Estimated by a model fitted to DFT

Nb3Al2C(110) deposited on nickel(100) by surrogate r2SCAN+rVV10 → work of separation W_sep 4.3 J/m²
LuIr2(111) deposited on HoTl(111) by surrogate r2SCAN+rVV10 → work of separation W_sep 4.1 J/m²
discandium carbide (0001) deposited on lithium sulfide (111) by surrogate r2SCAN+rVV10 (remark: this method failed a lab check: work of separation) → work of separation W_sep 0.7 J/m²
P63/mmc Re(10-10) on Fm-3m LaTe(100) by surrogate r2SCAN+rVV10 → work of separation W_sep 2.5 J/m²
cobalt monosilicide (110) deposited on dicopper tin trisulfide (010) by surrogate r2SCAN+rVV10 (remark: this method failed a lab check: work of separation) → work of separation W_sep 1.6 J/m²
SrPd2(100) deposited on Ir2Si(001) by surrogate r2SCAN+rVV10 → work of separation W_sep 2.8 J/m²
molybdenum phosphide (10-11) deposited on rhombohedral gallium oxide (0001) by surrogate r2SCAN+rVV10 (remark: this method failed a lab check: work of separation) → work of separation W_sep 1.5 J/m²
yttrium monoselenide (100) deposited on Ta5B6(010) by surrogate r2SCAN+rVV10 → work of separation W_sep 2.6 J/m²
F-43m NiMnSb(111) on P63/mcm Y5Ge3(0001) by surrogate r2SCAN+rVV10 → work of separation W_sep 2.4 J/m²
cadmium fluoride (110) deposited on ruthenium diarsenide (010) by surrogate r2SCAN+rVV10 → work of separation W_sep 0.8 J/m²
technetium(0001) deposited on zinc germanium arsenide (110) by surrogate r2SCAN+rVV10 (remark: this method failed a lab check: work of separation) → work of separation W_sep 2.6 J/m²
gallium arsenide (110) deposited on strontium cyanamide (11-20) by surrogate r2SCAN+rVV10 → work of separation W_sep 0.8 J/m²
SmRh(100) deposited on potassium bromide (100) by surrogate r2SCAN+rVV10 (remark: this method failed a lab check: work of separation) → work of separation W_sep 0.5 J/m²
CuAu3(111) deposited on Pd2B(101) by surrogate r2SCAN+rVV10 → work of separation W_sep 2.7 J/m²
platinum digermanide (110) deposited on tin(IV) fluoride (001) by surrogate r2SCAN+rVV10 (remark: this method failed a lab check: work of separation) → work of separation W_sep 0.3 J/m²
AuSn4(010) deposited on ErMg(111) by surrogate r2SCAN+rVV10 → work of separation W_sep 2.7 J/m²
chromium monoboride (010) deposited on HfIr3(111) by surrogate r2SCAN+rVV10 → work of separation W_sep 5.1 J/m²
copper dialuminide (101) deposited on TaIr3(100) by surrogate r2SCAN+rVV10 → work of separation W_sep 5 J/m²
titanium(10-11) deposited on Pt2B(10-10) by surrogate r2SCAN+rVV10 → work of separation W_sep 5.3 J/m²
Nb3S4(10-10) deposited on ScPt(110) by surrogate r2SCAN+rVV10 → work of separation W_sep 2 J/m²
P63/mmc Sm(0001) on R-3m CaCN2(01-12) by surrogate r2SCAN+rVV10 (remark: this method failed a lab check: work of separation) → work of separation W_sep 0.9 J/m²
BaMoO3(110) deposited on MgAu(110) by surrogate r2SCAN+rVV10 → work of separation W_sep 1.5 J/m²
cobalt(0001) on a tungsten monoboride (110) substrate by surrogate r2SCAN+rVV10 (remark: this method has passed no lab check, and failed one on pairs that react) → work of separation W_sep 4.3 J/m²
palladium silicide (0001) deposited on dysprosium(0001) by surrogate r2SCAN+rVV10 → work of separation W_sep 3.7 J/m²